# Estimates from a network trained on simulations for real and hypothetical materials

compound & functional & remark & interface separation energy [J/m^2] \\
\hline
Pt(001) bonded to HfN(110) & ML-r2SCAN+rVV10 & this method failed a lab check & 4.7 \\
Cd(0001) bonded to Ta$_{2}$B(101) & ML-r2SCAN+rVV10 & this method failed a lab check & 2.6 \\
Pt(111) bonded to B-terminated HfB$_{2}$(0001) & ML-r2SCAN+rVV10 & this method failed a lab check & 4.6 \\
Ir(111) bonded to Co-terminated CoSi(111) & ML-r2SCAN+rVV10 & this method failed a lab check & 4.1 \\
Mg(0001) on Ta2B(101) (CuAl2 structure) & ML-r2SCAN+rVV10 & this method failed a lab check & 2.7 \\
Cd(0001) bonded to Mo$_{2}$C(110) & ML-r2SCAN+rVV10 & this method failed a lab check & 2.4 \\
V(110) bonded to GaN(10−10) & ML-r2SCAN+rVV10 & this method failed a lab check & 3.6 \\
CuZn(110) bonded to TaSi$_{2}$(0001) & ML-r2SCAN+rVV10 & this method failed a lab check & 3.3 \\
CuAu(101) bonded to LiYF$_{4}$(101) & ML-r2SCAN+rVV10 & this method failed a lab check & 0.4 \\
Au(001) on TiSi-ended Ti5Si3(10−11) (Mn5Si3 structure) & ML-r2SCAN+rVV10 & this method failed a lab check & 3.2 \\
Cd(0001) bonded to YSi(010) & ML-r2SCAN+rVV10 & this method failed a lab check & 1.5 \\
CoAl(110) bonded to ZrN(110) & ML-r2SCAN+rVV10 & this method failed a lab check & 3.2 \\